Neural-network predictions (not first-principles results)

| Compound | Space group | System | Method | Remark | Result |
|---|---|---|---|---|---|
| I41/a SrMoO4(101) on P63/mmc Ru(0001) | - | - | ML-r2SCAN+rVV10 | this method failed a lab check | ideal work of separation (W_sep) 1.06 J/m2 |
| Ti6Ni17Ge4Si3 | Fmm2, no. 42 | neutral vacancy on the Ni sublattice, Ni-rich | ML-DFT (r2SCAN) | - | energy of formation 0.34 eV |
| Bi2SeO6 | P2_1/c, no. 14 | - | ML-DFT (r2SCAN) | - | static dielectric constant κ 17.3 |
| InS homobilayer | - | - | ML-r2SCAN+rVV10 | this method failed a lab check | work of adhesion (W_ad) 0.244 J/m2 |
| SiGeO4 deposited on 4H-SiC | - | - | ML-r2SCAN with hybrid band edges | a learned potential made the glass; this method failed a lab check | CBM of SiGeO4 relative to 4H-SiC 1.39 eV |
| Ca2MgH2Se2 | I4/mmm, no. 139 | - | ML-hybrid DFT (HSE06) | - | ΔH_f -1.28 eV per atom |
| amorphous Al0.9Y0.1O0.91N0.39 on GaN | - | - | ML-r2SCAN with hybrid band edges | a learned potential made the glass; this method failed a lab check | CBM of Al0.9Y0.1O0.91N0.39 relative to GaN 1.84 eV |
| AuSb electrode on Al2O3 | - | - | ML-DFT (r2SCAN) | a learned potential made the glass | rigid work of separation 0.28 J/m2 |
| Sc2PdLi2 | I4/mmm, no. 139 | - | ML-DFT-PBEsol | - | electrical resistivity at 300 K 25.9 μΩ cm |
| La2Zr2O5S2 | I4/mmm, no. 139 | - | ML-DFT (r2SCAN) | - | ε_∞ 4.98 |
| In0.1875Al0.125Ga0.6875As0.125P0.875–AlP1−xSbx (x = 0.875) heterointerface, pseudomorphic on In0.0625Ga0.9375Sb(001) | - | - | ML-HSE06 + spin-orbit coupling | this method failed a lab check | CBM of AlP0.125Sb0.875 relative to In0.1875Al0.125Ga0.6875As0.125P0.875 0.77 eV |
| Ti7Tc | Im-3m, no. 229 | - | ML-DFT (r2SCAN) | - | incompressibility 124 GPa |